Values estimated by a neural network for possibly hypothetical materials:

a hexagonal MgTe(11-20)/InSe(0001) [P6_3/mmc] junction was studied in ML-r2SCAN+rVV10 with HSE06 band edges, where its VBO (MgTe relative to InSe) equals -0.2 eV.
a tetragonal Pb2ZrTiO6(110) [perovskite (100)]/cation-ordered rock-salt Li3NbO4(100) junction was studied in ML-r2SCAN+rVV10 with HSE06 band edges, where its VBO (Pb2ZrTiO6 relative to Li3NbO4) equals 1.5 eV.
Within ML-r2SCAN+rVV10 with HSE06 band edges, a cubic InP(110)/cubic Lu2Ti2O7(110) junction is found to have a VBO (InP relative to Lu2Ti2O7) of 2.5 eV.
a rhombohedral Bi2Te2S(0001)/orthorhombic BiVO4(001) junction was studied in ML-r2SCAN+rVV10 with HSE06 band edges, where its VBO (Bi2Te2S relative to BiVO4) equals 2.5 eV.
a cubic GaSb(111)A/monoclinic Ba2Bi2O5(10-1) junction was studied in ML-r2SCAN+rVV10 with HSE06 band edges, where its VBO (GaSb relative to Ba2Bi2O5) equals 2.4 eV.
Within ML-r2SCAN+rVV10 with HSE06 band edges, a tetragonal BaTe2(112)/cubic BaTe(100) junction, lattice match 2 is found to have a VBO (BaTe2 relative to BaTe) of 0.8 eV.
Within ML-r2SCAN+rVV10 with HSE06 band edges, a rhombohedral YOF(0001)/rhombohedral NiTiO3(0001) junction is found to have a VBO (YOF relative to NiTiO3) of -0.9 eV.
R-3 La4Ti3O12(10-14) on F-43m CdSe(110) was studied in ML-r2SCAN+rVV10 with HSE06 band edges, where its VBO (La4Ti3O12 relative to CdSe) equals -1.6 eV.
a rock-salt KF(100)/trigonal GaPO4(0001) junction was studied in ML-r2SCAN+rVV10 with HSE06 band edges, where its VBO (KF relative to GaPO4) equals -0.8 eV.
P21/m HfS3(001) on F-43m AlP(110) was studied in ML-r2SCAN+rVV10 with HSE06 band edges, where its VBO (HfS3 relative to AlP) equals -0.6 eV.
Within ML-r2SCAN+rVV10 with HSE06 band edges, an orthorhombic BaMgF4(010)/cubic CdS(100) junction is found to have a VBO (BaMgF4 relative to CdS) of -4.2 eV.
Within ML-r2SCAN+rVV10 with HSE06 band edges, a cubic NaBr(100)/tetragonal CuGaS2(110) junction is found to have a VBO (NaBr relative to CuGaS2) of -2.0 eV.
Within ML-r2SCAN+rVV10 with HSE06 band edges, a tetragonal SrS2(112)/trigonal La2O3(0001) junction is found to have a VBO (SrS2 relative to La2O3) of 2.1 eV.
an α-Zn2SiO4(11-20)/orthorhombic Si2N2O(100) junction was studied in ML-r2SCAN+rVV10 with HSE06 band edges, where its VBO (Zn2SiO4 relative to Si2N2O) equals -0.5 eV.
a zinc-blende AlSb(110)/cubic ZnSe(110) junction was studied in ML-r2SCAN+rVV10 with HSE06 band edges, where its VBO (AlSb relative to ZnSe) equals 1.2 eV.
a cubic CsPbCl3(100)/cubic SrTiO3(100) junction, lattice match 3 was studied in ML-r2SCAN+rVV10 with HSE06 band edges, where its VBO (CsPbCl3 relative to SrTiO3) equals 2.5 eV.
Within ML-r2SCAN+rVV10 with HSE06 band edges, a P-AuBr(001)/tetragonal CuGaSe2(110) junction is found to have a VBO (AuBr relative to CuGaSe2) of -0.2 eV.
a β-ThCl4(001)/hexagonal LaSeF(10-12) junction was studied in ML-r2SCAN+rVV10 with HSE06 band edges, where its VBO (ThCl4 relative to LaSeF) equals -2.3 eV.
Within ML-r2SCAN+rVV10 with HSE06 band edges, a pyrochlore Ca2Ta2O7(100)/rhombohedral LaAlO3(10-14) junction is found to have a VBO (Ca2Ta2O7 relative to LaAlO3) of 1.5 eV.
Within ML-r2SCAN+rVV10 with HSE06 band edges, a rock-salt KI(100)/cubic InSb(110) junction is found to have a VBO (KI relative to InSb) of -2.1 eV.
Within ML-r2SCAN+rVV10 with HSE06 band edges, a monoclinic SrGa4O7(001)/ZrO2(100) [P4_2/mnm] junction, lattice match 2 is found to have a VBO (SrGa4O7 relative to ZrO2) of 0.0 eV.
a cubic K2Pt(111)/tetragonal HfO2(100) junction was studied in ML-r2SCAN+rVV10 with HSE06 band edges, where its VBO (K2Pt relative to HfO2) equals 2.1 eV.
Within ML-r2SCAN+rVV10 with HSE06 band edges, an orthorhombic YF3(010)/cubic Si(110) junction is found to have a VBO (YF3 relative to Si) of -6.5 eV.
Within ML-r2SCAN+rVV10 with HSE06 band edges, a tetragonal BaCu2O2(001)/cubic NaF(100) junction is found to have a VBO (BaCu2O2 relative to NaF) of 4.6 eV.
a tetragonal SrS2(112)/trigonal SrZn2As2(0001) junction was studied in ML-r2SCAN+rVV10 with HSE06 band edges, where its VBO (SrS2 relative to SrZn2As2) equals -0.7 eV.
Within ML-r2SCAN+rVV10 with HSE06 band edges, Immm LiC(101) on I-42d CuInS2(101) is found to have a VBO (LiC relative to CuInS2) of -2.2 eV.
Within ML-r2SCAN+rVV10 with HSE06 band edges, P-4m2 Si3Ge(112) [diamond structure (110)] on C2/m In2Ge2O7(010) is found to have a VBO (Si3Ge relative to In2Ge2O7) of 3.6 eV.
a rhombohedral Cs2O(0001)/rhombohedral RbYS2(10-11) junction was studied in ML-r2SCAN+rVV10 with HSE06 band edges, where its VBO (Cs2O relative to RbYS2) equals 2.5 eV.
Within ML-r2SCAN+rVV10 with HSE06 band edges, I4/mmm Ca4P2O(101) on R-3m NaTlO2(10-14) is found to have a VBO (Ca4P2O relative to NaTlO2) of 1.9 eV.
a tetragonal La2O2Te(101)/tetragonal CuInSe2(110) junction was studied in ML-r2SCAN+rVV10 with HSE06 band edges, where its VBO (La2O2Te relative to CuInSe2) equals 0.4 eV.
a cubic CdS(100)/cubic NaBr(100) junction, lattice match 2 was studied in ML-r2SCAN+rVV10 with HSE06 band edges, where its VBO (CdS relative to NaBr) equals 1.3 eV.
Within ML-r2SCAN+rVV10 with HSE06 band edges, Pa-3 PtP2(100) on P-4m2 AlInAs2(001) [zincblende (100)] is found to have a VBO (PtP2 relative to AlInAs2) of 0.1 eV.